Machine-learning estimates, not calculations

At the ML-estimated HSE06 level, the complex formed by the vacancy and a nickel interstitial defect in diamond-cubic germanium in Fd-3m, cubic shows a complex binding energy (> 0 is attractive) for (Va(Ge)-Ni(i))[-] formed from Va(Ge)[-] + Ni(i)[0] of 1.34 eV.
According to ML-HSE06, the complex formed by beryllium incorporated on the aluminum sublattice and cadmium incorporated on the aluminum sublattice in wurtzite aluminium nitride has a complex binding energy (> 0 is attractive) for (Be(Al)-Cd(Al))[-] formed from Be(Al)[0] + Cd(Al)[-] of 0.32 eV.
At the ML-estimated HSE06 level, the complex formed by selenium incorporated on the oxygen sublattice and zinc incorporated on the scandium sublattice in cubic scandium(III) oxide in Ia-3, cubic shows a complex binding energy (> 0 is attractive) for (Se(O)-Zn(Sc))[5+] formed from Se(O)[4+] + Zn(Sc)[+] of 1.72 eV.
At the ML-estimated HSE06 level, the complex formed by lithium incorporated on the zirconium sublattice and tin incorporated on the zirconium sublattice in monoclinic zirconium oxide shows a complex binding energy (> 0 is attractive) for (Li(Zr)-Sn(Zr))[+] formed from Li(Zr)[+] + Sn(Zr)[0] of 0.32 eV.
At the ML-estimated r2SCAN level, Hf(i) migration in cubic boron monoarsenide in F-43m, cubic (zinc-blende, charge state +4) shows a migration barrier of 2.69 eV.
According to surrogate HSE06, Na on Si's site next to interstitial K in alpha-quartz SiO2 in P3221 (remark: shallow levels aren't counted) has a (0/-) defect level above the top of the valence band of 2.7 eV.
At the ML-HSE06 level, the complex formed by fluorine incorporated on the phosphorus sublattice and gallium incorporated on the phosphorus sublattice in zincblende indium monophosphide in F-43m, cubic (remark: shallow levels aren't counted) shows a (3+/2+) defect level above the top of the valence band of 0.01 eV.
According to surrogate r2SCAN, P(i) migration in hexagonal beryllium monoxide in P63mc, hexagonal (wurtzite, charge state +1) has a migration barrier of 1.27 eV.